Estimates, from a fitted model

Columns: ML-estimated hardness [GPa]; ML-estimated Debye characteristic temperature [K]; ML-estimated atomic volume [Å³/atom]
TaInRh<sub>2</sub>: 5.5, 290, 15.77
Rh<sub>8</sub>Si<sub>2</sub>C<sub>3</sub>: 7.5, 350, 11.92
Ti<sub>2.56</sub>Al<sub>1.42</sub>Si<sub>0.019</sub>Ge<sub>0.001</sub>: 6.4, 490, 16.73
LaCuBi<sub>2</sub>: 1.7, 180, 26.2
Sr<sub>0.6</sub>Nb<sub>0.4</sub>Fe<sub>2</sub>: 5.0, 300, 16.75
CsAl<sub>3</sub>: 2.9, 260, 27.7
HfTaCe: 2.4, 160, 24.3
AgCeSe<sub>2</sub>: 1.4, 200, 25.0
PdAg<sub>3</sub>N: 1.9, 230, 14.64
Mn<sub>3</sub>B<sub>2</sub>: 16, 700, 9.12
LuCo<sub>2</sub>Si<sub>2</sub>: 9, 420, 14.33
SrSe<sub>2</sub>: 2.2, 230, 28.1
ErPtP<sub>4</sub>: 9, 390, 17.85
AlAg3: 1.8, 230, 16.51
Te<sub>2</sub>Rh<sub>2</sub>Pb<sub>2</sub>S<sub>3</sub>: 1.7, 190, 22.7
Sr<sub>2</sub>YHg<sub>2</sub>: 1.1, 160, 32.4
Te<sub>4</sub>N [R-3m]: 1.3, 150, 27.4
La<sub>2</sub>InAs<sub>2</sub>: 3.3, 230, 27.8
CeNSi0.59Ge0.41 [I41md]: 8.0, 370, 17.61
Hf<sub>0.22</sub>Ta<sub>0.78</sub>C<sub>0.94</sub>: 19, 580, 11.29
Cr<sub>2</sub>Cu<sub>3</sub>Se<sub>8</sub>: 2.4, 200, 21.3
YbCd<sub>2</sub>As<sub>2</sub>: 2.9, 220, 23.9
CuAlP<sub>2</sub>S<sub>6</sub>: 3.3, 270, 19.78
Al12Se [R-3m]: 2.9, 430, 17.75